Surrogate-model predictions

Within estimated HSE06 hybrid DFT, the I_O-P_Y complex in bixbyite Y2O3 (remark: shallow levels aren't counted) is found to have a (+5/+3) CTL above the VBM of 0.27 eV.
Ga on C's site next to Mn on C's site in 3C-SiC (F-43m) was studied in ML-predicted HSE06 hybrid DFT (remark: shallow levels aren't counted), where its acceptor ionization energy (0/-1) equals 1.93 eV.
Within ML-HSE06 hybrid DFT, the Al_Hf-Sc_Zr complex in ordered Hf0.5Zr0.5O2 (Pc) (ordered alloy structure) (remark: shallow levels aren't counted) is found to have a (+2/+1) CTL above the VBM of 0.46 eV.
The Sn_Al-V_Al complex in theta-Al2O3 (C2/m) was studied in ML-HSE06 hybrid DFT (remark: shallow levels aren't counted), where its (-2/-4) CTL above the VBM equals 6.26 eV.